Surrogate-model predictions

## Mo (100) (Im3̄m)/ThTe (100) (Pm3̄m)
ML-estimated r2SCAN+rVV10 results
work of separation (WoS): 3.66 J/m2

## Fm-3m NaI(110) on Pnma GdScO3(001)
ML-estimated r2SCAN+rVV10 results
work of separation (WoS): 0.51 J/m2

## TiRu (110) (Pm3̄m)/AcH₂ (110) (Fm3̄m)
ML-estimated r2SCAN+rVV10 results
work of separation (WoS): 2.3 J/m2

## ScB₁₂ (100) (Fm3̄m)/LaRh₂ (100) (Fd3̄m)
ML-estimated r2SCAN+rVV10 results
work of separation (WoS): 3.63 J/m2

## HfTe₃ (001) (P2₁/m)/SrTiO₃ (100) (Pm3̄m)
ML-estimated r2SCAN+rVV10 results
remark: this method failed a lab check: work of separation
work of separation (WoS): 0.54 J/m2

## PtCoO₂ (011̄2) (R3̄m)/RbSmO₂ (0001) (R3̄m)
ML-estimated r2SCAN+rVV10 results
remark: this method failed a lab check: work of separation
work of separation (WoS): 0.58 J/m2

## Th (100) (Fm3̄m)/KLaO₂ (101̄4) (R3̄m)
ML-estimated r2SCAN+rVV10 results
remark: this method failed a lab check: work of separation
work of separation (WoS): 0.76 J/m2

## interface between Ni (001) and MoB (110)
ML-estimated r2SCAN+rVV10 results
remark: this method has passed no lab check, and failed one on pairs that react
interfacial cleavage energy: 4.26 J/m2

## P63/mmc Mg(0001) on Immm Na2PtO2(011)
ML-estimated r2SCAN+rVV10 results
remark: this method failed a lab check: work of separation
work of separation (WoS): 0.85 J/m2

## ZrO₂ (110) (Fm3̄m)/MnS (100) (Fm3̄m)
ML-estimated r2SCAN+rVV10 results
work of separation (WoS): 1.46 J/m2

## Ta (100) (Im3̄m)/Nb₅Ge₃ (110) (I4/mcm)
ML-estimated r2SCAN+rVV10 results
work of separation (WoS): 4.19 J/m2

## Al (100) (Fm3̄m)/YH₂ (111) (Fm3̄m)
ML-estimated r2SCAN+rVV10 results
work of separation (WoS): 1.48 J/m2

## R-3m Sb(0001) on Pm-3n Nb3Te(111)
ML-estimated r2SCAN+rVV10 results
work of separation (WoS): 2.24 J/m2

## NiFe₂O₄ (100) (Imma) [spinel (110)]/NaF (100) (Fm3̄m)
ML-estimated r2SCAN+rVV10 results
work of separation (WoS): 0.61 J/m2

## I4/mmm VNi3(001) on P-3m1 Rb2PtC2(10-10)
ML-estimated r2SCAN+rVV10 results
remark: this method failed a lab check: work of separation
work of separation (WoS): 0.58 J/m2

## BaNb₇O₉ (001) (P4/mmm)/TiO₂ (100) (P4₂/mnm)
ML-estimated r2SCAN+rVV10 results
remark: this method failed a lab check: work of separation
work of separation (WoS): 1.29 J/m2

## R-3c Ba3W2O9(01-12) on Pnma Ca2Si(001)
ML-estimated r2SCAN+rVV10 results
work of separation (WoS): 0.89 J/m2

## Mo₃Ga (110) (Pm3̄n)/ScAlO₃ (100) (Pnma)
ML-estimated r2SCAN+rVV10 results
remark: this method failed a lab check: work of separation
work of separation (WoS): 2.3 J/m2

## Co₃O₄ (110) (Fd3̄m)/KBr (110) (Fm3̄m)
ML-estimated r2SCAN+rVV10 results
work of separation (WoS): 0.75 J/m2

## CrB (111) (Cmcm)/TiAlN₂ (110) (P4/mmm) [rock salt (100)]
ML-estimated r2SCAN+rVV10 results
work of separation (WoS): 2.19 J/m2

## TmMg (100) (Pm3̄m)/SrZnF₄ (001) (I4₁/a)
ML-estimated r2SCAN+rVV10 results
remark: this method failed a lab check: work of separation
work of separation (WoS): 2.53 J/m2

## ScSb (100) (Fm3̄m)/PtGe₂ (110) (Pnnm)
ML-estimated r2SCAN+rVV10 results
work of separation (WoS): 0.99 J/m2

## interface between In (101) and Sn-ended CaSnO₃ (010)
ML-estimated r2SCAN+rVV10 results
remark: this method failed a lab check: a work of adhesion's change between two substrates
interfacial cleavage energy: 1.13 J/m2

## TiW (111) (Fd3̄m) [bcc (111)]/YB₁₂ (111) (Fm3̄m)
ML-estimated r2SCAN+rVV10 results
work of separation (WoS): 5.29 J/m2